Cu₂CsPS₄ (#31) by ML-r²SCAN (remark: without LO-TO splitting) → highest zone-center phonon frequency 536 cm⁻¹
potassium copper selenide KCuSe₂ (#127) by ML-r2SCAN+rVV10 (remark: without LO-TO splitting) → highest zone-center phonon frequency 265 cm⁻¹
Al₄Si₃O₁₂ (#157) by ML-r²SCAN (remark: without LO-TO splitting) → highest zone-center phonon frequency 1129 cm⁻¹
ilmenite-type SnCaO₃ by ML-r²SCAN (remark: without LO-TO splitting) → highest zone-center phonon frequency 626 cm⁻¹
barium lanthanum indium oxide Ba₆La₂In₄O₁₅ (#9) by ML-r²SCAN (remark: without LO-TO splitting) → highest zone-center phonon frequency 647 cm⁻¹
NiPTe (#198) by ML-r²SCAN (remark: without LO-TO splitting) → highest zone-center phonon frequency 320 cm⁻¹
BeCdSn2As4 (I-4) by ML-r2SCANh (remark: without LO-TO splitting) → highest zone-center phonon frequency 475 cm⁻¹
cadmium aluminum bismuth telluride CdAlBiTe (#29) by ML-r2SCAN+rVV10 (remark: without LO-TO splitting) → highest zone-center phonon frequency 307 cm⁻¹